These calculated values have been blurred a little, so none is exact.

For diffusion of the Zr_Rh-V_Rh complex in fcc Rh, the solute-vacancy binding energy (positive = attractive) at the approximate r²SCAN level of theory is about 0.15 eV.
Next is interfacial Br_i in Si0.5Ge0.5/Ge(001) (1.55·10¹⁴ at./cm²) (remark: the alloy is an ordered stand-in), where approximate r²SCAN puts the energy of segregation to the interface from within Si0.5Ge0.5 at about -0.12 eV.
We report the approximate r²SCAN energy at the Ge site in the second atomic layer of Si0.75Ge0.25 relative to the main interface site for Al_Ge or Al_Si at the Si0.75Ge0.25/Si(001) interface (1.69·10¹⁴ at./cm²) (remark: the alloy is an ordered stand-in) as 0.1 eV.
For the boron dopant replacing silicon at site 1 of atomic plane 3 (coordinated by 4 Si) at the interface between silicon and amorphous Ti0.50Si0.50, sample 11, approximate r²SCAN (VASP, relaxed) gives the electron Schottky barrier shift Δφ_Bn as about 0.38 eV.
The GB segregation energy E_seg per defect obtained with approximate r²SCAN for a Σ3 twist (110) grain boundary in Mo with its roomy atom taken out and S for its tight atom is -1.23 eV.
Result for Y on Hf's site next to Zr on Hf's site in monoclinic HfO2 (P21/c), approximate HSE06 level, pairing energy for (Y_Hf-Zr_Hf)^{0} formed from Y_Hf^{0} + Zr_Hf^{0} (isolated defects minus complex): about -0.20 eV.
For reference, the approximate HSE06 pairing energy for Fermi level at the host's own trapped hole's level (isolated defects minus complex) for S on O's site next to a vacancy of Ga in β-Ga2O3 (C2/m) (remark: S_O–v_Ga(+5) may not be converged; S_O–v_Ga can rearrange into a lower defect; S_O(+4) may not be converged; the host may rearrange around S_O(+4); v_Ga(+2) can rearrange into a lower defect; the host may rearrange around v_Ga(+2); v_Ga can rearrange into a lower defect) is 7.51 eV.
Estimated (2-/-) charge transition level above the VBM for a silicon–zirconium defect pair (Si_Hf–Zr_Hf) in ferroelectric orthorhombic HfO2 (approximate r²SCAN): 4.1 eV.
Evaluating the pairing energy for neutral defects (isolated defects minus complex) for Li on Ga's site next to interstitial Li in β-Ga2O3 (C2/m) with approximate HSE06 gives 3.75 eV.
For C on O's site next to F on O's site in HfO2 (Pca21), the E_rel (lowest found at r = 3.36 Å, q = -1, zero at the nearest pair) expected from approximate r²SCAN is about 0.35 eV.
Question: For a silicon nitride (10-10) [P31c]/magnesium germanium nitride (010) [Pna21] junction, what is the conduction band offset of the film with respect to the substrate in approximate r²SCAN+rVV10 with HSE06 band edges? Answer: 2.56 eV.
Note that the approximate HSE06 pairing energy for E_F at midgap (isolated defects minus complex) for a gallium–vacancy defect pair (Ga_Al–V_O) in sapphire (Al2O3) is 1.62 eV.
If you need the segregation energy E_seg from the bulk for the P-doped a-Ti0.62(Si,Ge)0.38/Si0.5Ge0.5 interface (sample 1, dopant on Si site 3 in layer 1, coordination 2 Ti + 1 Ge + 2 Si), approximate HSE06+SOC gives -1.24 eV.
At the approximate HSE06 level, the pairing energy for E_F at the VBM (isolated defects minus complex) for a magnesium–oxygen defect pair (Mg_Al–O_N) in wurtzite AlN (No. 186) is about 0.35 eV.
Here the E_m in the (0 1 0) plane for diffusion of the La_Hf-V_Hf complex in polar orthorhombic HfO2 (q=-5) (remark: The r2SCAN search in 96 sites also met a path whose top is at only about 2.7 eV) is given by approximate HSE06 as about 3.6 eV.
In this work, the valence band offset of the bottom layer with respect to the top layer for magnesium thioaluminate/PtTeSe bilayer (remark: this method failed a lab check: barrier for holes) at the approximate r²SCAN+rVV10 with HSE06 band edges level is 0.64 eV.
With approximate r²SCAN+rVV10 with HSE06 band edges, the conduction band offset of the film with respect to the substrate for a Te2SO7(010) [Pmn21]/HfPdSn(100) [F-43m] junction is 1.73 eV.
